Surrogate-model predictions

[ML-r²SCAN+rVV10] TiSi2 (021) [Cmcm]/bcc Li (110) interface: work per unit area to separate the interface into two free surfaces = 2.2 J/m2
[ML-r²SCAN+rVV10] R-3m RbTbSe2(0001) on P-3m1 CaMg2Sb2(0001): work per unit area to separate the interface into two free surfaces = 0.2 J/m2
[ML-r²SCAN+rVV10] cubic Cs2TeCl6 (110)/chalcopyrite CuAlTe2 (110) interface: work per unit area to separate the interface into two free surfaces = 0.4 J/m2
[ML-r²SCAN+rVV10] Pm-3m AuZn(100) on P4/mbm Mo3B2(100): work per unit area to separate the interface into two free surfaces = 3.9 J/m2
[ML-r²SCAN+rVV10] L21 Co2MnAl (100)/cubic Ir (111) interface: work per unit area to separate the interface into two free surfaces = 5.6 J/m2
[ML-r²SCAN+rVV10] orthorhombic Sr2PdO3 (001)/hexagonal CaAgAs (0001) interface: work per unit area to separate the interface into two free surfaces = 0.8 J/m2
[ML-r²SCAN+rVV10] Ba(110) on TaC(110) (rock salt structure) (remark: this method has passed no lab check, and failed one on pairs that react): reversible work per unit area to separate the interface into two free surfaces = 2.6 J/m2
[ML-r²SCAN+rVV10] P4/mmm FePt(101) on P63/mmc LaSeF(0001) (remark: this method failed a lab check: work of separation): work per unit area to separate the interface into two free surfaces = 1 J/m2
[ML-r²SCAN+rVV10] tetragonal AlInP2 (100) [zincblende (110)]/half-Heusler VFeSb (110) interface: work per unit area to separate the interface into two free surfaces = 2.6 J/m2
[ML-r²SCAN+rVV10] face-centered cubic Ag (111)/layered antiperovskite Na4OI2 (001) interface (remark: this method failed a lab check: work of separation): work per unit area to separate the interface into two free surfaces = 0.4 J/m2
[ML-r²SCAN+rVV10] cubic LaRh2 (110)/rhombohedral B6As (10-11) interface (remark: this method failed a lab check: work of separation): work per unit area to separate the interface into two free surfaces = 3.7 J/m2
[ML-r²SCAN+rVV10] P-3m1 BaMg2P2(0001) on Pca21 ZrO2(100): work per unit area to separate the interface into two free surfaces = 1.3 J/m2